ML estimates (not simulated directly)

With ML-DFT-r2SCAN, we obtain for the Rh_Hf + Hf_Rh antisite pair in Hf3RhN in #63 (charge: 0) a total energy change on exchanging the positions of two nearby atoms of 4.08 eV.
Calculations on the F_Se + Se_F antisite pair in LuSeF in #129 (charge: 0) with ML-DFT-r2SCAN yield a total energy change on exchanging the positions of two nearby atoms of 2.65 eV.
Calculations on the Si_Fe + Fe_Si antisite pair in Fe5Si2P in #140 (charge: 0) with ML-DFT-r2SCAN yield a total energy change on exchanging the positions of two nearby atoms of 1.92 eV.
Calculations on the La_Cu + Cu_La antisite pair in LaAl2Cu2AuS6 in #12 (charge: 0) with ML-r²SCAN+rVV10 yield a total energy change on exchanging the positions of two nearby atoms of 3.15 eV.
Calculations on Nb and P on each other's sites in NbPS6 in Immm (charge: 0) with ML-r²SCAN+rVV10 yield a total energy change on exchanging the positions of two nearby atoms of 2.05 eV.
With ML-DFT-r2SCAN, we obtain for the Co_Gd + Gd_Co antisite pair in Gd3Co5O12 in #230 (charge: 0) a total energy change on exchanging the positions of two nearby atoms of 2.88 eV.
Calculations on the Ru_Si + Si_Ru antisite pair in SrRuSi2 in #63 (charge: 0) with ML-DFT-r2SCAN yield a total energy change on exchanging the positions of two nearby atoms of 1.60 eV.
Calculations on the Au_Mg + Mg_Au antisite pair in BaAu3Mg3 in #59 (charge: 0) with ML-DFT-r2SCAN yield a total energy change on exchanging the positions of two nearby atoms of 0.96 eV.